Surrogate-model predictions

| Crystal | Case | Method | Result |
|---|---|---|---|
| β-Ga2O3 | Li replacing a Ga atom paired with Y at a Ga site | ML-estimated HSE06 | Fermi-level-dependent binding energy at mid-gap 0.2 eV |
| sapphire (Al2O3) | tungsten in place of one aluminum atom next to an extra, interstitial hydrogen atom | ML-predicted HSE06 | binding energy in the neutral charge state 2.56 eV |